# Surrogate-model predictions for real and hypothetical materials

When the GaAs–HfO₂ interface is calculated with ML-r2SCAN with hybrid band edges, after melting in r2SCAN (remark: this method failed a lab check), the electron barrier is 2.07 eV.

We ran ML-r2SCAN with HSE06 band edges on SiGe (110) with a ScSe overlayer (remark: this method failed a lab check) and found that its electron barrier is 0.84 eV.

We ran ML-r2SCAN on the (010) surface of Na₂Mn₃S₄ (sodium manganese sulfide) (No. 13) (from the bulk band edges) and found that its ionization energy is 5.04 eV.

When Ca2SnP (Cmcm) is calculated with ML-r2SCAN+rVV10, the bulk modulus is 44.4 GPa.

We ran ML-r2SCAN on RhO2 on BeTe(110) and found that its interface energy is -4.36 J/m².

We ran ML-r2SCAN on non-crystalline Si-Al-O (cation ratio Si:Al = 96:4) (remark: a learned potential made the glass) and found that its static dielectric constant is 3.84.

We ran ML-r2SCAN+rVV10 with HSE06 band edges on a Li₂Te (111) (Fm-3m)/Cu₂HgSiS₄ (110) (Pmn2₁) junction and found that its valence offset (film less substrate) is 0.21 eV.

We ran ML-r2SCAN with HSE06 band edges on gold incorporated on the magnesium sublattice in MgAl₂O₄ (magnesium aluminum oxide) (No. 63) (under the most favorable growth conditions for the defect) (remark: further charges may be stable) and found that its formation energy with Fermi level in mid gap is 3.38 eV.

We ran ML-r2SCAN on the (100) surface of V4S11 (P21/c) and found that its work function is 5.25 eV.

We ran ML-r2SCAN+rVV10 on 1L-BiOI contacted by TiSe₂ and found that its unrelaxed work of separation is 0.24 J/m².

We ran ML-r2SCAN on C₂H₇B₇P₂ICl (No. 14) and found that its bulk modulus is 8.7 GPa.

We ran ML-r2SCAN+rVV10 on Co₂MnGa (100) (Fm-3m)/Bi₄Se₃ (0001) (R-3m) (remark: this method failed a lab check) and found that its work of separation is 2.18 J/m².

We ran ML-r2SCAN+rVV10 with HSE06 band edges on Na (110) (Im-3m) on NdRhO₃ (100) (Pnma) (remark: this method failed a lab check; 4f levels left out) and found that its electron barrier is 0.89 eV.

When Al0.875Ga0.125P0.6875Sb0.3125/In0.3125Al0.5Ga0.1875P on GaAs(001) is calculated with ML-HSE06+SOC (remark: this method failed a lab check), the hole barrier from the first layer into the second is 0.58 eV.

We ran ML-r2SCAN on the Ca-Ag-Ga compound Ca₃Ag₂Ga (No. 65) and found that its plasma frequency is 4.87 eV.

We ran ML-r2SCAN+rVV10 on a neutral As vacancy in PAsTe3 (P-31m) (As-rich) and found that its defect formation energy is 0.71 eV.

When the interface of GaAs with Ge₀.₃₄₃₇₅Si₀.₆₅₆₂₅ on a (001) Si substrate is calculated with ML-HSE06+SOC (remark: this method failed a lab check), the electron barrier from the first layer into the second is -0.26 eV.

When AgBi₁₂MoO₂₁ (silver bismuth molybdenum oxide) (No. 194) is calculated with ML-r2SCAN, the estimated band gap is 0.20 eV.

We ran ML-r2SCAN+rVV10 with HSE06 band edges on 1L-SnSe₂ contacted by HfTe₂ (remark: this method failed a lab check) and found that its electron barrier is 0.21 eV.

When non-crystalline Al₃₃.₈Si₁₃.₁O₅.₃N₄₇.₈ is calculated with ML-r2SCAN (remark: a learned potential made the glass), the static dielectric constant is 10.0.

We ran ML-r2SCAN+rVV10 on amorphous Hf40C36Al19Co5 oxide (remark: a learned potential made the glass) and found that its formation energy is -3.04 eV/atom.

We ran ML-r2SCAN on the Sc-Zn-W compound ScZn₂W (No. 40) and found that its plasma frequency is 3.42 eV.

We ran ML-r2SCAN on crystalline Sn3ZrN4 on amorphous HfO2 (remark: a learned potential made the glass) and found that its unrelaxed work of separation is 1.40 J/m².

We ran ML-r2SCAN+rVV10 with HSE06 band edges on a Sc₂O₂S (0001) (P6₃/mmc)/Te₂O₅ (001) (P2₁) junction and found that its valence offset (film less substrate) is 1.84 eV.

When the 4H-SiC–B₀.₇Ga₀.₃O₁.₅ interface is calculated with ML-r2SCAN with hybrid band edges (remark: a learned potential made the glass; this method failed a lab check), the electron barrier is 1.51 eV.

We ran ML-PBEsol+SOC on Mn₈Zn₄Ni₃Ge₇Pt₇ (No. 166) and found that its phonon-limited resistivity at 300 K is 37.1 μΩ cm.

We ran ML-r2SCAN+rVV10 on KNaCu6S4 (R-3m) and found that its energy of formation is -0.51 eV/atom.

When the interface between Sb (0001) and MgTiO₃ (0001) is calculated with ML-r2SCAN+rVV10 (remark: this method failed a lab check), the work of separation is 0.38 J/m².

When ThNF (No. 14) is calculated with ML-r2SCAN, quasi-harmonic to first order, the mean linear thermal expansion at 300 K by r2SCAN is 9.0 10⁻⁶/K.

We ran ML-r2SCAN with HSE06 band edges on lithium incorporated on the calcium sublattice in CaPbF₆ (calcium lead fluoride) (No. 225) (remark: further charges may be stable) and found that its transition level above valence band (0/-1) is 2.49 eV.

When BiP (bismuth phosphide) (No. 186) is calculated with ML-r2SCAN, the shear modulus is 18.4 GPa.

When the (10-1) surface of CaZn3P2S11 (P21/c) is calculated with ML-r2SCAN+rVV10, the ionization energy is 5.98 eV.